Values estimated by a neural network for real and hypothetical materials (not simulated directly)

Al–In–Ge metallic glass (48 at.% Al, 47 at.% In and 5 at.% Ge) was studied in ML-r²SCAN+rVV10 (remark: a learned potential made the glass), where its dens. equals 5.3 g/cc.